Surrogate-model predictions

At the surrogate r2SCAN+rVV10 level, trigonal La2O3(0001) grown on hexagonal ScAl3C3(0001) shows a work of separation per unit area of 1.81 J m⁻².

At the surrogate r2SCAN+rVV10 level, P-43m Cu3NbSe4(100) on Fm-3m LiF(100) shows a work of separation per unit area of 0.44 J m⁻².

According to surrogate r2SCAN+rVV10, P63/mmc ScTe(10-10) on Fm-3m SrF2(111) (remark: this method failed a lab check: work of separation) has a work of separation per unit area of 0.37 J m⁻².

According to surrogate r2SCAN+rVV10, rhombohedral LaAlO3(01-12) grown on cubic RbF(100) has a work of separation per unit area of 0.63 J m⁻².

According to surrogate r2SCAN+rVV10, cubic Al(111) grown on cubic CoGa(110) has a work of separation per unit area of 2.71 J m⁻².

At the surrogate r2SCAN+rVV10 level, F-43m ZnSe(100) on R-3m NaInSe2(10-14) shows a work of separation per unit area of 0.64 J m⁻².

According to surrogate r2SCAN+rVV10, cubic InAs(110) grown on cubic Cs2ZrCl6(110) has a work of separation per unit area of 0.16 J m⁻².

According to surrogate r2SCAN+rVV10, Cmcm ZrSi2(010) on Cmcm AgCuS(010) (remark: this method failed a lab check: work of separation) has a work of separation per unit area of 2.34 J m⁻².

At the surrogate r2SCAN+rVV10 level, tetragonal MnIr(112) grown on cubic MgPd(111) shows a work of separation per unit area of 3.54 J m⁻².

At the surrogate r2SCAN+rVV10 level, tetragonal FePt(100) grown on cubic Al(110) shows a work of separation per unit area of 4.54 J m⁻².

At the surrogate r2SCAN+rVV10 level, P4/mmm CuAu(001) on Cmcm Nb2B3(111) shows a work of separation per unit area of 3.46 J m⁻².

According to surrogate r2SCAN+rVV10, monoclinic MoO2(10-1) grown on trigonal Ag2F(10-10) has a work of separation per unit area of 0.76 J m⁻².

According to surrogate r2SCAN+rVV10, hexagonal Ti(10-11) grown on orthorhombic Al4CO4(010) (remark: this method failed a lab check: work of separation) has a work of separation per unit area of 1.98 J m⁻².

At the surrogate r2SCAN+rVV10 level, tetragonal Ta2B(101) grown on cubic Cu(111) shows a work of separation per unit area of 3.68 J m⁻².

At the surrogate r2SCAN+rVV10 level, Ce(111) on TiC(001) (rock salt structure) (remark: this method has passed no lab check, and failed one on pairs that react) shows an interface separation energy of 2.63 J m⁻².

At the surrogate r2SCAN+rVV10 level, Ce(111)/VSi2(0001) (remark: this method has passed no lab check, and failed one on pairs that react) shows an interface separation energy of 3 J m⁻².